Output of a DFT surrogate for real and hypothetical materials (not simulated directly):

Formula; Symmetry; System; Method; Remark; Result
CoTl on amorphous ZrO2; -; -; ML-r²SCAN; a learned potential made the glass; unrelaxed W_sep 0.28 J m⁻²
AgAc2S4; Fd-3m; -; ML-r²SCAN; -; Drude plasma energy ħΩ_p 1.69 eV
Cs2Zn3SnP4; Cm; -; ML-HSE06; -; predicted band gap 0.43 eV
Al₂CuRuO₆; I4/mmm; -; ML-r2SCAN+U; -; Drude plasma energy ħΩ_p 1.24 eV
CuFr₂ReS₂; I4̄m2; -; ML-r2SCAN+rVV10, quasi-harmonic to first order; -; mean linear thermal expansion coefficient at 300 K from r2SCAN 20.7 ×10⁻⁶ K⁻¹
Y₃NbPd₄; Pmmm; -; ML-r²SCAN; -; Drude plasma energy ħΩ_p 4.13 eV
Ba2GdPuO6; Fm-3m; -; ML-r2SCAN+U; -; predicted band gap 1.91 eV
SrZnF₄(001)/Nb₂O₅(100) heterojunction; -; -; ML-r2SCAN+rVV10 with HSE06 band edges; -; ΔEv (SrZnF₄ relative to Nb₂O₅) -1.84 eV
LiYZrON₂; Imm2; -; ML-r2SCAN+rVV10; -; mh* 0.82 m₀
I4/m Ti4O5(001) on P-43m Cu3NbSe4(100); -; -; ML-r2SCAN+rVV10 with HSE06 band edges; this method failed a lab check; Schottky barrier to the conduction band 0.39 eV
Zr₃Cr₂SiC; I4̄; neutral vacancy on the Si sublattice, Si-rich; ML-r²SCAN; -; formation energy 3.67 eV
MgOs2Si2; I4/mmm; -; ML-PBEsol; -; shear modulus G 65 GPa
SrCd₂O₃; Cmc2₁; -; ML-HSE06; -; predicted band gap 2.15 eV
(001)-oriented Ba₂SeO₄ surface; I4/mmm; -; ML-PBEsol; -; surface energy per unit area 0.26 J m⁻²
Ca₁₂Si₃SN₂; Cmcm; -; ML-r2SCAN+rVV10; -; bulk elastic modulus 45.7 GPa
NiAl(110) bonded to TiO2-ended SrTiO₃(001) (cubic perovskite structure); -; -; ML-r2SCAN+rVV10; this method failed a lab check; separation work 1.30 J m⁻²
RbAl3TlTe3PdBr7; P-1; -; ML-r2SCAN+rVV10; -; ΔHf -1.09 eV per atom
Cu₅Te₂F; P2₁/c; -; ML-r2SCAN+rVV10; -; Drude plasma energy ħΩ_p 1.61 eV
NiV₂MoO₉; C2/m; -; ML-r2SCAN+U; -; electron effective mass 3.6 m₀
R-3m PtTe(0001) on Cmc21 ZrGeTe4(010); -; -; ML-r2SCAN+rVV10; this method failed a lab check; ideal work of separation (W_sep) 0.27 J m⁻²
(In₂O₃)₀.₄₈₁(SiO₂)₀.₂₆₇(TiO₂)₀.₂₅₂ glass; -; -; ML-r2SCAN+rVV10; a learned potential made the glass; E_form -2.30 eV per atom
(310)-oriented La₂GeNbN₅ surface; Cmc2₁; -; ML-r²SCAN; -; surface energy per unit area 1.20 J m⁻²
HfSe2; P-3m1; interstitial Li, in the growth that favours it most; ML-r2SCAN+rVV10 with HSE06 band edges; further charges may be stable; defect formation enthalpy with the Fermi energy at midgap -0.56 eV
Ga₃H₂Sb₃; R3m; -; ML-r²SCAN; -; ΔHf -0.05 eV per atom